| Formula | Symmetry | Theory | Distance to the next valence band [eV] |
|---|---|---|---|
| triclinic SrAg2TiSe3S | No. 1 | ML-r²SCAN+rVV10 | 1.422 |
| Fr2HgO2 | I4/mmm | ML-r2SCAN | 0.003 |
| monoclinic Fr2SeO2F4 | No. 12 | ML-r2SCAN | 0.039 |
| Li2Sr2ZrO5 | C2/m | ML-r2SCAN | 0.031 |
| monoclinic Ba2Zn2(PO4)2(MoO3) | No. 14 | ML-r2SCAN | 0.001 |
| orthorhombic ZrBe2Ge3F18 | No. 44 | ML-r2SCAN | 0.153 |
| monoclinic RbGaPH | No. 6 | ML-r2SCAN | 0.028 |
| monoclinic Li2ZnGeO4 | No. 7 | ML-r2SCAN | 0.004 |
| Ge17H13NO4Ti | Cm | ML-r²SCAN+rVV10 | 0.109 |
| trigonal Be2Sr3CaMg2Si4O16 | No. 156 | ML-r2SCAN | 0.004 |
| monoclinic CaSb2S4 | No. 5 | ML-r²SCAN+rVV10 | 0.341 |
| α-GaGeTe | - | ML-r²SCAN+rVV10 | 0.579 |
| monoclinic C18H20N6O10 | No. 5 | ML-r²SCAN+rVV10 | 0.049 |
| tetragonal Li3Be2(PO4)F4 | No. 82 | ML-r2SCAN | 0.008 |
| triclinic C13H14BrNO3S | No. 2 | ML-r²SCAN+rVV10 | 0.032 |
| tetragonal ordered Sr0.5Ca0.5O | No. 129 | ML-r²SCAN+rVV10 | 0.000 |
| orthorhombic K2Ag2ZrS4 | No. 21 | ML-r²SCAN+rVV10 | 0.404 |
| hexagonal Pb5V3O12Br | No. 176 | ML-r2SCAN | 0.026 |
| monoclinic P8H20Se2O9 | No. 15 | ML-r²SCAN+rVV10 | 0.003 |
| RbK3Tl4Br8 | R-3m | ML-r²SCAN+rVV10 | 0.075 |
| triclinic Tl2HgGeTe4 | No. 2 | ML-r²SCAN+rVV10 | 0.216 |
| cubic ordered GaSb0.25As0.75 | No. 215 | ML-r²SCAN+rVV10 | 0.000 |
| triclinic C20H16Cl2N4O8Pt | No. 2 | ML-r²SCAN+rVV10 | 0.102 |
| Zn2P2O7 | P-1 | ML-r2SCAN | 0.082 |